ML-r2SCAN+rVV10 with HSE06 band edges predicts that bismuth oxychloride monolayer contacted by tantalum disulfide (remark: this method failed a lab check) has an electron injection barrier of 1.42 eV. ML-r2SCAN+rVV10 with HSE06 band edges predicts that monolayer MoSi2N4 on Sn(100) (remark: this method failed a lab check) has an electron injection barrier of 0.44 eV. ML-r2SCAN+rVV10 with HSE06 band edges gives MoSi2N4 monolayer contacted by iridium(100) (remark: this method failed a lab check) an electron injection barrier of 1.28 eV. ML-r2SCAN+rVV10 with HSE06 band edges gives platinum ditelluride monolayer contacted by platinum(100) (remark: this method failed a lab check) an electron injection barrier of 1.00 eV. ML-r2SCAN+rVV10 with HSE06 band edges predicts that palladium diselenide monolayer contacted by niobium disulfide (remark: this method failed a lab check) has an electron injection barrier of 1.81 eV. ML-r2SCAN+rVV10 with HSE06 band edges gives monolayer Bi2Te3 on IrTe2 (remark: this method failed a lab check) an electron injection barrier of -0.25 eV. ML-r2SCAN+rVV10 with HSE06 band edges predicts that antimonene monolayer contacted by silver(111) (remark: this method failed a lab check) has an electron injection barrier of 0.59 eV. ML-r2SCAN+rVV10 with HSE06 band edges predicts that platinum ditelluride monolayer contacted by cobalt disilicide (110) (remark: this method failed a lab check) has an electron injection barrier of 0.89 eV. ML-r2SCAN+rVV10 with HSE06 band edges predicts that monolayer SnSe2 on Cr(110) (remark: this method failed a lab check) has an electron injection barrier of 0.53 eV. ML-r2SCAN+rVV10 with HSE06 band edges gives tin disulfide monolayer contacted by copper(111) (remark: this method failed a lab check) an electron injection barrier of 0.25 eV. ML-r2SCAN+rVV10 with HSE06 band edges gives monolayer PbI2 on Au(111) (remark: this method failed a lab check) an electron injection barrier of 0.28 eV. ML-r2SCAN+rVV10 with HSE06 band edges predicts that WSi2N4 monolayer contacted by nickel ditelluride (remark: this method failed a lab check) has an electron injection barrier of 1.59 eV. ML-r2SCAN+rVV10 with HSE06 band edges predicts that palladium disulfide monolayer contacted by titanium disulfide (remark: this method failed a lab check) has an electron injection barrier of 1.59 eV. ML-r2SCAN+rVV10 with HSE06 band edges gives tin monosulfide monolayer contacted by bismuth(0001) (remark: this method failed a lab check) an electron injection barrier of 1.00 eV. ML-r2SCAN+rVV10 with HSE06 band edges predicts that bismuth telluride monolayer contacted by osmium(10-10) (remark: this method failed a lab check) has an electron injection barrier of -0.48 eV. ML-r2SCAN+rVV10 with HSE06 band edges predicts that gallium selenide monolayer contacted by Ta2Se (remark: this method failed a lab check) has an electron injection barrier of 0.50 eV.